Task: estimate the ML model of a dielectric-dependent hybrid + spin-orbit coupling result for calcium hafnate/Ba$_{0.5}$Sr$_{0.5}$Hf$_{0.5}$Ge$_{0.5}$O$_{3}$ on Ba$_{0.5}$Ca$_{0.5}$Sn$_{0.75}$Ti$_{0.25}$O$_{3}$(001) (remark: this method failed a lab check).
Answer: valence band offset E$_{v}$(first layer) − E$_{v}$(second layer) -0.01 eV

Q: What does an ML model of a dielectric-dependent hybrid + spin-orbit coupling give for sodium tantalate/LaSc$_{0.75}$Al$_{0.25}$O$_{3}$ on KNbO$_{3}$(001) (remark: this method failed a lab check)?
A: The valence band offset E$_{v}$(first layer) − E$_{v}$(second layer) is -0.10 eV.

Task: estimate the ML model of a dielectric-dependent hybrid + spin-orbit coupling result for Y0.5Bi0.5InO3/SrZr0.5Sn0.5O3 on KTaO3(001) (remark: this method failed a lab check).
Answer: valence band offset E$_{v}$(first layer) − E$_{v}$(second layer) 1.50 eV

Task: estimate the ML model of a dielectric-dependent hybrid + spin-orbit coupling result for KTa0.75Nb0.25O3/SrSnO3 on KNbO3(001) (remark: this method failed a lab check).
Answer: valence band offset E$_{v}$(first layer) − E$_{v}$(second layer) 0.53 eV

Q: What does an ML model of a dielectric-dependent hybrid + spin-orbit coupling give for SrGe$_{0.75}$Ti$_{0.25}$O$_{3}$/Pb$_{0.5}$Sr$_{0.5}$TiO$_{3}$ on LaScO$_{3}$(001) (remark: this method failed a lab check)?
A: The valence band offset E$_{v}$(first layer) − E$_{v}$(second layer) is -0.63 eV.

Task: estimate the ML model of a dielectric-dependent hybrid + spin-orbit coupling result for potassium niobate/silver niobate on PrScO$_{3}$(001) (remark: this method failed a lab check).
Answer: valence band offset E$_{v}$(first layer) − E$_{v}$(second layer) -0.58 eV

Q: What does an ML model of a dielectric-dependent hybrid + spin-orbit coupling give for β-Ga$_{1.5}$In$_{0.5}$O$_{3}$/β-AlGaO$_{3}$ on β-In$_{0.25}$Ga$_{1.75}$O$_{3}$(−201) (remark: this method failed a lab check)?
A: The valence band offset E$_{v}$(first layer) − E$_{v}$(second layer) is 0.35 eV.

Task: estimate the ML model of a dielectric-dependent hybrid + spin-orbit coupling result for potassium tantalate/calcium zirconate on K$_{0.5}$Ag$_{0.5}$Ta$_{0.75}$Sb$_{0.25}$O$_{3}$(001) (remark: this method failed a lab check).
Answer: valence band offset E$_{v}$(first layer) − E$_{v}$(second layer) 0.25 eV

Task: estimate the ML model of a dielectric-dependent hybrid + spin-orbit coupling result for β-Al$_{0.25}$In$_{0.5}$Ga$_{1.25}$O$_{3}$/β-Al$_{1.5}$In$_{0.25}$Ga$_{0.25}$O$_{3}$ on β-Ga$_{2}$O$_{3}$(001) (remark: this method failed a lab check).
Answer: valence band offset E$_{v}$(first layer) − E$_{v}$(second layer) 0.48 eV

Task: estimate the ML model of a dielectric-dependent hybrid + spin-orbit coupling result for CaTi$_{0.5}$Hf$_{0.5}$O$_{3}$/strontium germanate on Ca$_{0.5}$Pb$_{0.5}$HfO$_{3}$(001) (remark: this method failed a lab check).
Answer: valence band offset E$_{v}$(first layer) − E$_{v}$(second layer) -0.32 eV

Task: estimate the ML model of a dielectric-dependent hybrid + spin-orbit coupling result for β-Al$_{0.5}$In$_{0.25}$Ga$_{1.25}$O$_{3}$/β-In$_{0.5}$Al$_{0.5}$GaO$_{3}$ on β-Al$_{0.25}$In$_{0.25}$Ga$_{1.5}$O$_{3}$(010) (remark: this method failed a lab check).
Answer: valence band offset E$_{v}$(first layer) − E$_{v}$(second layer) -0.10 eV

Q: What does an ML model of a dielectric-dependent hybrid + spin-orbit coupling give for β-AlGaO$_{3}$/β-Al$_{0.25}$In$_{0.25}$Ga$_{1.5}$O$_{3}$ on β-In$_{0.25}$Ga$_{1.75}$O$_{3}$(−201) (remark: this method failed a lab check)?
A: The valence band offset E$_{v}$(first layer) − E$_{v}$(second layer) is -0.21 eV.